Surrogate-model predictions

compound & system & theory & remark & ε(+2/+1) − E$_v$ [eV] \\
\hline
monoclinic hafnium dioxide & fluorine-niobium pair (FO–NbHf) & ML-predicted HSE06 & shallow levels aren't counted & 3.39 \\